ML estimates for possibly hypothetical materials (not first-principles results).

According to ML-r²SCAN with HSE06 band edges, the Ta2Si/H-terminated diamond(111) contact (remark: this method failed a lab check) has a φ_Bn of 4.75 eV. At the ML-r²SCAN with HSE06 band edges level, HfPd3 on InGaP2(110) (remark: this method failed a lab check) shows a φ_Bn of 0.84 eV. At the ML-r²SCAN with HSE06 band edges level, the Cr3Ga/AlGaAs2(110) contact (remark: this method failed a lab check) shows a φ_Bn of 0.77 eV. According to ML-r²SCAN with HSE06 band edges, the ErGa2/SiGe(110) contact (remark: this method failed a lab check; 4f levels left out) has a φ_Bn of 0.60 eV. According to ML-r²SCAN with HSE06 band edges, RhSn2 on 4H-SiC(000-1) (remark: this method failed a lab check) has a φ_Bn of 1.41 eV. At the ML-r²SCAN with HSE06 band edges level, NbC on c-BN(110) (remark: this method failed a lab check) shows a φ_Bn of 2.90 eV. At the ML-r²SCAN with HSE06 band edges level, the CaGe/c-BN(001) contact (remark: this method failed a lab check) shows a φ_Bn of 2.91 eV. According to ML-r²SCAN with HSE06 band edges, the NiSi2/6H-SiC(0001) contact (remark: this method failed a lab check) has a φ_Bn of 0.82 eV. At the ML-r²SCAN with HSE06 band edges level, the CuAl/6H-SiC(0001) contact (remark: this method failed a lab check) shows a φ_Bn of 1.19 eV. According to ML-r²SCAN with HSE06 band edges, ScAs on AlGaN2(0001) (remark: this method failed a lab check) has a φ_Bn of 1.78 eV. According to ML-r²SCAN with HSE06 band edges, the Zr/3C-SiC(001) contact (remark: this method failed a lab check) has a φ_Bn of 0.30 eV. At the ML-r²SCAN with HSE06 band edges level, Ir2P on AlP(001) (remark: this method failed a lab check) shows a φ_Bn of 0.69 eV. At the ML-r²SCAN with HSE06 band edges level, the CoSi/BAs(110) contact (remark: this method failed a lab check) shows a φ_Bn of 1.48 eV. At the ML-r²SCAN with HSE06 band edges level, the Y5Ge3/6H-SiC(0001) contact (remark: this method failed a lab check) shows a φ_Bn of 0.83 eV. According to ML-r²SCAN with HSE06 band edges, the NiAl/SiGe(110) contact (remark: this method failed a lab check) has a φ_Bn of 0.63 eV. According to ML-r²SCAN with HSE06 band edges, the YSe/Si(111) contact (remark: this method failed a lab check) has a φ_Bn of 0.51 eV. At the ML-r²SCAN with HSE06 band edges level, the CaSi/diamond(001) contact (remark: this method failed a lab check) shows a φ_Bn of 4.17 eV. According to ML-r²SCAN with HSE06 band edges, the YAg/3C-SiC(110) contact (remark: this method failed a lab check) has a φ_Bn of 0.68 eV. According to ML-r²SCAN with HSE06 band edges, the CaSi2/SiGe(001) contact (remark: this method failed a lab check) has a φ_Bn of 0.59 eV. According to ML-r²SCAN with HSE06 band edges, the VSn2/6H-SiC(0001) contact (remark: this method failed a lab check) has a φ_Bn of 0.79 eV. According to ML-r²SCAN with HSE06 band edges, the VH2/Ge(110) contact (remark: this method failed a lab check) has a φ_Bn of 0.46 eV. According to ML-r²SCAN with HSE06 band edges, Pd2Ga on N-terminated diamond(001) (remark: this method failed a lab check) has a φ_Bn of 3.29 eV. At the ML-r²SCAN with HSE06 band edges level, the Mo3Ga/Ge(001) contact (remark: this method failed a lab check) shows a φ_Bn of 0.57 eV. At the ML-r²SCAN with HSE06 band edges level, LaSn3 on AlP(001) (remark: this method failed a lab check) shows a φ_Bn of 0.50 eV. According to ML-r²SCAN with HSE06 band edges, Mn5Si3 on Si(111) (remark: this method failed a lab check) has a φ_Bn of 0.43 eV. According to ML-r²SCAN with HSE06 band edges, the CuAl/AlGaAs2(110) contact (remark: this method failed a lab check) has a φ_Bn of 0.89 eV. According to ML-r²SCAN with HSE06 band edges, the ScPt3/Ga2AsP(110) contact (remark: this method failed a lab check) has a φ_Bn of 1.01 eV. According to ML-r²SCAN with HSE06 band edges, the HfGe2/InAs(001) contact (remark: this method failed a lab check) has a φ_Bn of -0.40 eV. According to ML-r²SCAN with HSE06 band edges, ScGa on AlGaSb2(001) (remark: this method failed a lab check) has a φ_Bn of 0.36 eV. According to ML-r²SCAN with HSE06 band edges, the K/AlGaN2(000-1) contact (remark: this method failed a lab check) has a φ_Bn of 3.31 eV. According to ML-r²SCAN with HSE06 band edges, the VNi2Ga/AlSb(110) contact (remark: this method failed a lab check) has a φ_Bn of 0.80 eV. According to ML-r²SCAN with HSE06 band edges, LaPb3 on SiGe(001) (remark: this method failed a lab check) has a φ_Bn of 0.39 eV.